formula	space group	case	theory	heat of solution with respect to the pure elemental solute [eV]
Au	P63/mmc	dilute Si solute	ML-DFT-r2SCAN	0.92
Ru	P63/mmc	isolated Ta impurity	ML-DFT-r2SCAN	-0.71
Zr	Im-3m	dilute Zn solute	ML-DFT-r2SCAN	-0.22
Hf	P63/mmc	dilute Ta solute	ML-DFT-r2SCAN	0.67